Approximate values: calculated results with some random noise added.

Approximate HSE06 predicts the complex binding energy (neutral defects, positive = bound) for the Ca-Si pair ($\mathrm{Ca_{Ga}}$–$\mathrm{Si_{Ga}}$) in β-Ga$_2$O$_3$ to be 3.59 eV.
In the approximate r2SCAN description of Ir-vacancy-assisted migration of Ir-site Pt in Ir (No. 225, fcc), the Q$_d$ is about 3.94 eV.
Entry for Ru diffusing interstitially in GaAs (No. 216, zinc-blende, neutral charge state, unpaired electrons: 2) (remark: The search reached its limit of time before it had tried every likely hop, so a lower path is likelier than usual): approximate HSE06 migration barrier for 3D percolation = 1.1 eV.
With exchange and correlation described by approximate HSE06 + spin-orbit coupling, the barrier height for electrons going from the first layer to the second layer for the GaSb$_{0.75}$As$_{0.25}$–InAs heterointerface, coherently strained to (001)-oriented GaSb is about -0.55 eV.
Within the approximate HSE06 (VASP, unrelaxed, k points: 2, spin orbit: False) approximation, the bulk-to-site segregation energy for In substituting for Si in plane 3 (site 1, 4 Si neighbors) at the a-Ti$_{0.50}$Si$_{0.50}$/Si interface, sample 11 takes the value -0.93 eV.
If you need the barrier height for electrons going from the substrate to the film for P4/nmm LaCuOSe(102) on Pm-3m SrTiO3(100), approximate r2SCAN+rVV10 with HSE06 band edges gives about 1.19 eV.
For the N-F pair ($\mathrm{N_{Si}}$–$\mathrm{F_{i}}$) in diamond cubic Si, we find the approximate HSE06 complex binding energy (p-type limit, E$_F$ = E$_v$, positive = bound) to be about 0.78 eV.
The approximate r2SCAN (VASP, relaxed) number for the bulk-to-site segregation energy of Se substituting for Si in plane 3 (site 4, 4 Si neighbors) at the a-Ti$_{0.50}$Si$_{0.50}$/Si interface, sample 14 is about -1.9 eV.
Based on approximate r2SCAN+rVV10 with HSE06 band edges, the barrier height for electrons going from the substrate to the film for Fddd RuAl2(001) on Fm-3m PbS(110) is estimated at about 0.82 eV.
With exchange and correlation described by approximate r2SCAN, the segregation energy from bulk AlAs for Al- or Ga-site In at the AlAs-on-GaAs(001) interface (incorporated dose: 1.56x10^14 at/cm2) is 0.01 eV.
With approximate HSE06, the migration barrier for 3D percolation for Zn migration by the interstitial mechanism in Sc2O3 (Ia-3, bixbyite, charge 0) is 0.65 eV.
Based on approximate dielectric-dependent hybrid + spin-orbit coupling, the barrier height for holes going from the first layer to the second layer for the BaTi$_{0.5}$Zr$_{0.5}$O$_3$–BaGe$_{0.75}$Sn$_{0.25}$O$_3$ heterointerface, coherently strained to (001)-oriented BaHf$_{0.5}$Ti$_{0.5}$O$_3$ is estimated at -0.36 eV.
For reference, the approximate r2SCAN three-dimensional diffusion barrier (upper limit) for S diffusing interstitially in GeO$_2$ (No. 136, rutile, neutral charge state) is 1.39 eV.
Estimated shift in the Schottky barrier for electrons for sample 13 of silicon contacted by amorphous Ti$_{0.50}$Si$_{0.50}$ with the Si atom at site 2 of plane 1 (adjacent to 2 Ti and 3 Si) replaced by Se (approximate HSE06 (VASP, unrelaxed)): about -0.4 eV.
Based on approximate r2SCAN, the unrelaxed W$_{sep}$ for TiSi$_3$ on an a-HfO$_2$ substrate (remark: a learned potential made the glass) is estimated at 1.85 J/m2.
Density functional theory with approximate r2SCAN+rVV10 with HSE06 band edges puts the electron Schottky barrier for Nb(110)/HfO$_2$(110) (polar orthorhombic hafnia structure) at about 1.78 eV.
